compound & theory & unrelaxed interfacial cleavage energy [J m⁻²] \\
\hline
1L-ZrNCl supported on IrTe$_2$ & ML-r2SCAN+rVV10 & 0.22 \\
1L-SnSe$_2$ supported on Bi(0001) & ML-r2SCAN+rVV10 & 0.37 \\
1L-MoSi$_2$N$_4$ supported on Rh(110) & ML-r2SCAN+rVV10 & 0.82 \\
1L-PtTe$_2$ supported on AuAl$_2$(111) & ML-r2SCAN+rVV10 & 0.92 \\
monolayer TiS3 on Td-WTe2 & ML-r2SCAN+rVV10 & 0.30 \\
monolayer MoSi2N4 on Ir(111) & ML-r2SCAN+rVV10 & 0.50 \\
monolayer MoSSe (Se side down) on AuAl2(111) & ML-r2SCAN+rVV10 & 0.58 \\
1L-GaSe supported on Ti$_3$C$_2$Cl$_2$ & ML-r2SCAN+rVV10 & 0.23 \\
1L-MoSSe (S side down) supported on Tl(0001) & ML-r2SCAN+rVV10 & 0.53 \\
monolayer BiOCl on CoSi2(110) & ML-r2SCAN+rVV10 & 0.27 \\
monolayer PtSe2 on Cr(110) & ML-r2SCAN+rVV10 & 2.25 \\
1L-MoS$_2$ supported on Mo(100) & ML-r2SCAN+rVV10 & 2.69 \\
1L-GeS supported on Ag(100) & ML-r2SCAN+rVV10 & 0.82 \\
1L-BiOCl supported on Tl(0001) & ML-r2SCAN+rVV10 & 0.33 \\
1L-GeSe supported on Ag(110) & ML-r2SCAN+rVV10 & 0.97 \\
1L-MoSe$_2$ supported on Zr(0001) & ML-r2SCAN+rVV10 & 2.21 \\